Rough figures, taken from calculations and perturbed at random.

Checked the approximate HSE06 with spin–orbit coupling hole barrier from the first layer into the second for InAs0.5P0.1875Sb0.3125/Al0.375Ga0.625Sb on GaSb(001) and got about -0.2 eV.
Note on a complex of a F dopant on an O site and a N dopant on an O site in alpha-SnO (P4/nmm, #129): lowest energy found relative to the nearest pair (charge 0, 4.94 Å apart) with approximate DFT-r2SCAN is about 0.14 eV.
With approximate DFT-r2SCAN, the upper bound on the migration barrier (in all three dimensions) for B hopping between interstitial positions in rhombohedral LaAlO₃ (R3̄c, #167, q = +3) is about 1.76 eV.
Going by approximate DFT-r2SCAN, the unrelaxed work of separation for a crystalline Hf₃Ta gate electrode on ZrO₂ (remark: a learned potential made the glass) should be 4.70 J/m².
Approximate DFT-HSE06 puts the transition level above valence band (0/-1) for B on Si's site next to B on Si's site in 4H-SiC (P63mc) at 0.79 eV.
For the trigonal ZrSe₂(0001)/orthorhombic Bi₂O₂S(110) interface, approximate r²SCAN+rVV10 with HSE06 band edges gives the valence offset (film less substrate) as 0.25 eV.
The approximate r²SCAN with HSE06 band edges value of the electron barrier for a ScNiGa₂ contact on InP(110) (remark: this method failed its lab check) is -0.50 eV.
In the case of Cl migration by the vacancy mechanism in Al2O3 (R-3c, corundum, on O's site, paired with a vacancy of O, charge +1) (remark: At the highest saddle the closed shell isn't the lowest electronic state), the migration barrier (within the (0 0 1) plane) from approximate DFT-HSE06 is about 5.7 eV.
Approximate HSE06 with spin–orbit coupling | In0.125Ga0.875P/GaAs0.3125P0.6875 on GaAs0.3125P0.6875(001) | electron barrier from the first layer into the second | 0.16 eV
The short answer is that the approximate DFT-HSE06 migration barrier (along [0 1 0]) for N migration by the interstitial mechanism in Al2O3 (C2/m, θ-phase, charge -3) is about 1.38 eV.
Within approximate DFT-HSE06, the binding energy (positive if they attract) (between neutral defects) for a complex of a Fe dopant on a Ga site and a Sn dopant on a Ga site in wurtzite GaN comes to about 1.07 eV.
Method: approximate HSE06 with spin–orbit coupling; property: hole barrier from the first layer into the second; structure: the AlAs₁₋ₓSbₓ (x = 0.3125)/AlAs₁₋ₓSbₓ (x = 0.5625) heterojunction, coherently strained to (001)-oriented InP; value: -0.05 eV.
Based on approximate DFT-HSE06, the migration barrier (in all three dimensions) for La hopping between interstitial positions in diamond-cubic C (Fd3̄m, #227, q = +3) (remark: In r2SCAN, with 2 unpaired electrons, a form that isn't compact lies up to 1.6 eV below the one that the barrier counts from) is estimated at 2.85 eV.
Estimated electron barrier for a Ni₂In contact on SiGe(001) (remark: this method failed its lab check) (approximate r²SCAN with HSE06 band edges): 1.1 eV.
The approximate HSE06 with spin–orbit coupling result for the hole barrier from the first layer into the second of Cd0.1875Mg0.8125S/ZnS0.3125Te0.6875 on MgS0.5Se0.5(001) is -2.01 eV.
With approximate PBE0, the transition level above valence band (-1/-3) for Ga on Hf's site in HfZrO4 (Pc, an ordered alloy) (remark: some electrons of Ga_Hf(-3) may be the host's own; the host may rearrange around Ga_Hf(-3)) is about 5.07 eV.
The approximate r²SCAN+rVV10 with HSE06 band edges value of the conduction offset (film less substrate) for P4/nmm BaZrN2(001) on I4/mmm SnF4(001) is about 1.24 eV.
